Pt2AsTe3 (2L) by ML-r2SCAN+rVV10 (remark: this method failed a lab check) => W_sep 0.567 J m-2